Neural-network predictions for known or invented materials (not calculations):

We ran ML-r²SCAN shifted to the HSE06 gap on Hg3 I2 O16 Ta2 U3 (P312, #149) and found that its birefringence at a wavelength of 589 nm is 0.207.
When C1 In6 N1 Tl2 (Fm-3m, #225) is calculated with ML-r²SCAN+rVV10, the cohesive energy including spin-orbit coupling is 2.97 eV per atom.
We ran ML-DFT (r2SCAN) on Sr3Cu2Ag4 (C2/m) and found that its ħω of the lowest plasmon is 6.5 eV.
We ran ML-DFT (r2SCAN) on the Ag1 Ga1 O4 Zr1(231) surface (Imm2, #44) and found that its average surface stress (f_xx + f_yy)/2 (positive in tension) is 0.69 N/m.
When Al1 Hf6 Zr1 (I4/mmm, #139) is calculated with ML-DFT (r2SCAN), the ε″(633 nm) is 20.7.
We ran ML-DFT (r2SCAN) on Bi1 Ga1 O8 V2 (I-4m2, #119) and found that its Debye temperature θ_D from the average phonon frequency is 715 K.
We ran ML-DFT (r2SCAN) on ZrWRh6 (P4/mmm) and found that its R(450 nm) is 65.5 %.
When Ga4 Sc1 Sr3 (P4/mmm, #123) is calculated with ML-DFT (r2SCAN), the abs. cross section per particle volume (small sphere in water, 700–1350 nm) is 6.08 μm²/μm³.
We ran ML-r²SCAN+U shifted to the HSE06 gap on Ce1 Cs1 O7 V2 (P4/mmm, #123) and found that its n (E ∥ c, λ = 589 nm) is 2.01.
When Ca2 Fe1 N1 Ni1 (P4/mmm, #123) is calculated with ML-DFT (r2SCAN), the interband part of Im ε(ω) at a photon energy of 2 eV is 13.4.
We ran ML-hybrid DFT (HSE06) on As2 Pa1 S6 (Fdd2, #43) and found that its bandgap calculated with spin–orbit coupling (SOC) is 1.99 eV.
When Cd1 Ga2 O4 (Ama2, #40) is calculated with ML-DFT (r2SCAN), the estimated min. direct gap (incl. SOC) is 2.19 eV.
We ran ML-DFT (r2SCAN) on Si1 Y3 (P42/n, #86) and found that its stiffness coefficient c11 is 104 GPa.
When B4 Tb1 V1 (Pbam, #55) is calculated with ML-DFT (r2SCAN), the CIE L* is 73.4.
We ran ML-r²SCAN + SOC on Ge10 H14 O3 Ta2 (P-1, #2) and found that its SOC-induced conduction-band spin splitting is 0.0 meV.
When NiVO(AsO4) (Pnma) is calculated with ML-r²SCAN+U shifted to the HSE06 gap, the long-wavelength index of refraction is 1.97.